compound  symmetry  method  result
MoCrGaC  P-6m2  ML-DFT (r2SCAN)  electron-phonon resistivity at 300 K 45.4 μΩ cm
RaB₂H₆  R3m  ML-DFT (r2SCAN)  electron effective mass 0.87 m_e